Estimates only: a machine-learned model predicted what each named method would give, and no value below is a calculation or measurement. Some random noise has been added.

As for Al on a host lattice site at the buried interface of ZrSi-covered Si(110) (remark: an idealized interface), the interfacial segregation energy (energy at the preferred interface site, taking the semiconductor interior as zero) with estimated r2SCAN comes out at -0.7 eV.
The estimated r2SCAN prediction for the solute segregation energy (energy with the dopant at its preferred interface site less that with it in the semiconductor) of an interstitial Ta atom at the interface of Si(111) with an overlayer of TiOs (relaxed from COD 1537945) (remark: an idealized interface) is -3.09 eV.
With the estimated r2SCAN functional, the solute segregation energy (energy with the dopant at its preferred interface site less that with it in the semiconductor) for the Cr/Ge(001) heterointerface hosting one Bi atom in place of a host Ge atom (remark: an idealized interface) works out to about -1.5 eV.
Applied to one Pt atom in an interstitial position in the interfacial region of Rh/Ge(001) (remark: an idealized interface), estimated r2SCAN gives the segregation energy as -1.8 eV.
This section concerns one Co atom in an interstitial position at the interface of Si(111) with an overlayer of Yb3Ge5 (remark: an idealized interface), whose interface segregation energy (lowest-energy interface site minus semiconductor bulk site) in estimated r2SCAN is about -1.0 eV.
The estimated r2SCAN number for the segregation energy per dopant atom of the Sn-on-Si substitution placed at the CoSi-on-Si(111) interface (remark: an idealized interface) is -0.4 eV.
The value we adopt for the estimated r2SCAN segregation energy (negative when the best interface site is more stable than a site inside the semiconductor) of Hf at an interstitial site at the Ge(001) face beneath a layer of YSb (remark: an idealized interface) is about -2.31 eV.
Question: For an interstitial Nb atom sitting between the Nb5Si3 (relaxed from COD 1528784) film and the Ge(001) surface (remark: an idealized interface), what is the segregation energy per dopant atom in estimated r2SCAN? Answer: about -3.52 eV.
Next is the ScSn2 (relaxed from COD 2003934)/Si(110) interface with an extra Zn atom between lattice sites (remark: an idealized interface), where estimated r2SCAN puts the segregation energy (final minus initial energy as the dopant leaves the semiconductor interior for the best interface site) at -2.2 eV.
We report the estimated r2SCAN interfacial segregation energy (energy at the preferred interface site, taking the semiconductor interior as zero) for F at an interstitial site at the junction of Ti2In5 and Si(001) (remark: an idealized interface) as -2.3 eV.
Turning to Sb occupying one Si site at the Zr2Si/SiGe(110) interface (remark: an idealized interface), the estimated r2SCAN interfacial segregation energy (energy at the preferred interface site, taking the semiconductor interior as zero) amounts to -0.9 eV.
Property: segregation energy; system: the Cu interstitial at the AuSn (relaxed from COD 1510301)/Si(001) interface (remark: an idealized interface); estimated r2SCAN value: -1.27 eV.
If estimated r2SCAN is used for the Nb interstitial at the Si(110) face beneath a layer of PtSn4 (remark: an idealized interface), the resulting segregation energy per dopant atom is -1.25 eV.
Our estimated r2SCAN estimate of the interface segregation energy (lowest-energy interface site minus semiconductor bulk site) for an interface between Sr (fcc) and Si(111) containing the Ga_Si substitutional defect (remark: an idealized interface) is -1.09 eV.
